Machine-learning estimates, not calculations

| compound | functional | remark | work per unit area to separate the interface into two free surfaces [J m-2] |
|---|---|---|---|
| P42/mnm CrO2(100) on Imma BaPbO3(121) | estimated r²SCAN+rVV10 | this method failed a lab check: work of separation | 2.39 |
| bcc Ta (110) on a cubic Li3Sb (110) substrate | estimated r²SCAN+rVV10 | this method failed a lab check: work of separation | 2.24 |